Surrogate-model predictions

Crystal & Theory & Remark & Result \\
\hline
cubic Fe(110)/tetragonal LaCuOS(001) & ML-estimated r2SCAN+rVV10 & this method failed a lab check: work of separation & work of separation (WoS) 1.87 J/m2 \\
Fm-3m Pd(100) on Imma BaAg2(011) & ML-estimated r2SCAN+rVV10 & - & work of separation (WoS) 2.62 J/m2 \\
tetragonal IrO2(100)/cubic Au(110) & ML-estimated r2SCAN+rVV10 & - & work of separation (WoS) 1.4 J/m2 \\
cubic AcH2(111)/hexagonal Lu(10-10) & ML-estimated r2SCAN+rVV10 & - & work of separation (WoS) 1.71 J/m2 \\
hexagonal La(0001)/rhombohedral HgIn(11-20) & ML-estimated r2SCAN+rVV10 & - & work of separation (WoS) 2.15 J/m2 \\
Ti-terminated Ti5Si3(0001) (Mn5Si3 structure) covered by Mg(0001) & ML-estimated r2SCAN+rVV10 & this method has passed no lab check, and failed one on pairs that react & interfacial cleavage energy 1.81 J/m2 \\
trigonal NiTe2(0001)/trigonal Tm2O2S(0001) & ML-estimated r2SCAN+rVV10 & this method failed a lab check: work of separation & work of separation (WoS) 0.55 J/m2 \\
cubic Pb(111)/hexagonal LiO(10-10) & ML-estimated r2SCAN+rVV10 & this method failed a lab check: work of separation & work of separation (WoS) 0.43 J/m2 \\
trigonal Zr5Te6(10-10)/cubic Fe3Si(111) & ML-estimated r2SCAN+rVV10 & - & work of separation (WoS) 2.48 J/m2 \\
cubic ScSb(100)/tetragonal Ca4As2O(001) & ML-estimated r2SCAN+rVV10 & this method failed a lab check: work of separation & work of separation (WoS) 0.54 J/m2 \\
I4/m Nb5Te4(110) on Fm-3m VN(100) & ML-estimated r2SCAN+rVV10 & - & work of separation (WoS) 0.81 J/m2 \\
cubic Pd(100)/tetragonal CuAu(001) & ML-estimated r2SCAN+rVV10 & - & work of separation (WoS) 3.96 J/m2 \\
P63/mmc Zr(0001) on P63mc AlN(0001)B & ML-estimated r2SCAN+rVV10 & this method failed a lab check: work of separation & work of separation (WoS) 3.97 J/m2 \\
P6/mmm ScB2(10-11) on Pm-3n V3Ge(110) & ML-estimated r2SCAN+rVV10 & - & work of separation (WoS) 4.16 J/m2 \\
I-42d CdSnP2(100) on Fm-3m CaS(100) & ML-estimated r2SCAN+rVV10 & - & work of separation (WoS) 0.38 J/m2 \\
I4/mmm TiGa3(001) on Pnma Sr2Ge(001) & ML-estimated r2SCAN+rVV10 & this method failed a lab check: work of separation & work of separation (WoS) 1.36 J/m2 \\
cubic Co(110)/orthorhombic HfTe5(010) & ML-estimated r2SCAN+rVV10 & - & work of separation (WoS) 1.34 J/m2 \\
P-3m1 Ta2C(0001) on R-3 CaSnO3(01-12) & ML-estimated r2SCAN+rVV10 & this method failed a lab check: work of separation & work of separation (WoS) 2.8 J/m2 \\
cubic YbIn(111)/cubic Nb(111) & ML-estimated r2SCAN+rVV10 & - & work of separation (WoS) 2.77 J/m2 \\
rhombohedral Bi(0001)/rhombohedral Ca2AsI(10-11) & ML-estimated r2SCAN+rVV10 & this method failed a lab check: work of separation & work of separation (WoS) 0.3 J/m2 \\
Fm-3m Pt(111) on P63/mmc K3Sb(0001) & ML-estimated r2SCAN+rVV10 & this method failed a lab check: work of separation & work of separation (WoS) 1.26 J/m2 \\
cubic Ni3Si(110)/cubic FeNi3(100) & ML-estimated r2SCAN+rVV10 & - & work of separation (WoS) 5.09 J/m2 \\
tetragonal Pd4S(100)/trigonal GeO2(10-10) & ML-estimated r2SCAN+rVV10 & this method failed a lab check: work of separation & work of separation (WoS) 2.53 J/m2 \\
cubic PbSe(100)/trigonal Ge2Sb2Te5(0001) & ML-estimated r2SCAN+rVV10 & - & work of separation (WoS) 0.29 J/m2 \\